Within ML-r²SCAN+U, Ta3Zn3Cu4O19 [Imm2] (remark: without LO-TO splitting) is found to have a highest-frequency Γ mode without LO–TO splitting of 964 cm-1. CaSr2RaTe5Se [#1] was studied in ML-r²SCAN+rVV10 (remark: without LO-TO splitting), where its highest-frequency Γ mode without LO–TO splitting equals 187 cm-1. ZnSrPF [#129] was studied in ML-r²SCAN (remark: without LO-TO splitting), where its highest-frequency Γ mode without LO–TO splitting equals 335 cm-1. Within ML-r²SCAN, Sb4O5Br2 [#14] (remark: without LO-TO splitting) is found to have a highest-frequency Γ mode without LO–TO splitting of 775 cm-1. Co5SiP2 [#129] was studied in ML-r²SCAN+rVV10 (remark: without LO-TO splitting), where its highest-frequency Γ mode without LO–TO splitting equals 497 cm-1. HfCa2O3Cl2 [#14] was studied in ML-r²SCAN (remark: without LO-TO splitting), where its highest-frequency Γ mode without LO–TO splitting equals 728 cm-1. Within ML-r²SCAN, YFe9Ge5 [C2/m] (remark: without LO-TO splitting) is found to have a highest-frequency Γ mode without LO–TO splitting of 315 cm-1. Within ML-r²SCAN, Sr2AgAuSb2 [P-6m2] (remark: without LO-TO splitting) is found to have a highest-frequency Γ mode without LO–TO splitting of 160 cm-1. Within ML-r²SCAN, AuLa2 [#62] (remark: without LO-TO splitting) is found to have a highest-frequency Γ mode without LO–TO splitting of 124 cm-1. MnCo3O4 [#215] was studied in ML-r²SCAN+U (remark: without LO-TO splitting), where its highest-frequency Γ mode without LO–TO splitting equals 584 cm-1. Within ML-r²SCAN, BaSe3 [P-421m] (remark: without LO-TO splitting) is found to have a highest-frequency Γ mode without LO–TO splitting of 251 cm-1. Within ML-r²SCAN+U, V2BaSi4O12 [#60] (remark: without LO-TO splitting) is found to have a highest-frequency Γ mode without LO–TO splitting of 1166 cm-1. SrBiNbO6 [P-31c] was studied in ML-r²SCAN (remark: without LO-TO splitting), where its highest-frequency Γ mode without LO–TO splitting equals 666 cm-1. Within ML-r²SCAN+U, S3V7O13Br [F-43c] (remark: without LO-TO splitting) is found to have a highest-frequency Γ mode without LO–TO splitting of 930 cm-1. Al3YbAs [#206] was studied in ML-r²SCAN (remark: without LO-TO splitting), where its highest-frequency Γ mode without LO–TO splitting equals 348 cm-1. TiLi2CsSi2BO9 [#8] was studied in ML-r²SCAN+U (remark: without LO-TO splitting), where its highest-frequency Γ mode without LO–TO splitting equals 1138 cm-1.